A fitted model's guesses for known or invented materials.

ML-r²SCAN run on IrSn₂/GaAs(110) finished: interface energy = 0.94 J/m²
ML-r2SCAN+rVV10 with HSE06 band edges run on Cd(0001) on LaPO₄(001) finished: φ_Bn = 2.84 eV
ML-r²SCAN run on amorphous Si₀.₈₃La₀.₁₇Ox (remark: a learned potential made the glass) finished: predicted energy gap including band tails = 4.55 eV
ML-r²SCAN run on ZrGeO₄ (I4₁/amd), neutral V_Ge, in the germanium-rich limit finished: defect formation enthalpy ΔH_f = 10.14 eV
ML-r2SCAN+U and HSE06 run on MnSrSiO₅ (Cmce) finished: electronic part of the relative permittivity (ε_el) = 4.29
ML-r2SCAN+rVV10 with HSE06 band edges run on cubic InSb(110) deposited on rhombohedral RhF₃(01-12) finished: VBO (InSb relative to RhF₃) = 1.67 eV
ML-r2SCAN+rVV10 run on amorphous Ga₀.₅₁Hf₀.₂₆In₀.₂₃Ox (remark: a learned potential made the glass) finished: density = 6.82 g cm⁻³
ML-r²SCAN run on Pd₅LaYP₂ (P4/mmm) finished: shear modulus = 48.9 GPa
ML-HSE06 with spin–orbit coupling run on AlAs0.875Sb0.125/Al0.125Ga0.875As0.75P0.25 on In0.375Ga0.625P(001) (remark: this method failed a lab check) finished: VBO (AlAs₀.₈₇₅Sb₀.₁₂₅ relative to Al₀.₁₂₅Ga₀.₈₇₅As₀.₇₅P₀.₂₅) = -0.07 eV
ML-r2SCAN+U+rVV10 run on SnCrF₇ (Imma) finished: shear modulus = 25.9 GPa
ML-r²SCAN run on VNi₂/α-Ga₂O₃(0001) finished: interface energy = 0.74 J/m²
ML-r²SCAN run on RuMnNb₂ (P4/mmm) finished: ħω_p = 4.51 eV